Source of all values: a machine-learned model estimating the named method's output, not calculations or measurements. Some random noise has been added.

Applied to As on O's site next to Sn on Ce's site in ceria (CeO2) (Fm-3m), estimated DFT-HSE06 gives the Eb (neutral defects, positive means attraction) as 3.4 eV.
With the estimated DFT-HSE06 functional, the binding energy (positive if they attract) (between neutral defects) for the Pd_{i}-H_{i} associate in zinc-blende silicon carbide works out to 2.4 eV.
Method: estimated DFT-HSE06; property: E_b (neutral defects, isolated defects minus complex); structure: Nb on Sc's site next to interstitial Cu in cubic Sc2O3 (Ia-3); value: 0.2 eV.
The entry for B on In's site next to P on As's site in CuAu-I ordered InGaAs2 (P-4m2, an ordered alloy) records the estimated DFT-HSE06 Eb (neutral defects, positive = bound) as -0.1 eV.
If you need the binding energy of the complex (isolated defects minus complex) for neutral pair from neutral constituents for a complex of a Pt-on-Ga substitution and an In monovacancy in IGZO (InGaZnO<sub>4</sub>) (P2/m, compositionally ordered alloy), estimated DFT-HSE06 gives 1.1 eV.
The binding energy (positive if they attract) (between neutral defects) obtained with estimated DFT-HSE06 for Ba on La's site next to interstitial Fe in hexagonal La2O3 (P-3m1) is 4.3 eV.
The binding energy of the complex (neutral pair from neutral constituents, > 0 is attractive) obtained with estimated DFT-HSE06 for the Ru-Hf pair (Ru_{i}–Hf_{i}) in 3C-gallium(III) phosphide is 1.9 eV.
Note that the estimated DFT-HSE06 binding energy of the complex (neutral pair from neutral constituents, positive means attraction) for a niobium–sulfur defect pair (NbHf–SO) in monoclinic hafnium dioxide (#14) is 0.4 eV.
